Estimated by a model fitted to DFT

P42/mnm IrO2(110) on Pa-3 MgTe2(100)
functional: estimated r2SCAN+rVV10
remark: this method failed a lab check: work of separation
work per unit area to separate the interface into two free surfaces: 1.33 J/m²

cubic NbC(100)/orthorhombic KO(110)
functional: estimated r2SCAN+rVV10
remark: this method failed a lab check: work of separation
work per unit area to separate the interface into two free surfaces: 0.77 J/m²

In(101) in contact with SrMoO4(112)
functional: estimated r2SCAN+rVV10
remark: this method failed a lab check: a work of adhesion's change between two substrates
reversible work per unit area to separate the interface into two free surfaces: 0.48 J/m²

P63/mmc AlTi4N3(0001) on F-43m AlSb(111)B
functional: estimated r2SCAN+rVV10
remark: this method failed a lab check: work of separation
work per unit area to separate the interface into two free surfaces: 3.38 J/m²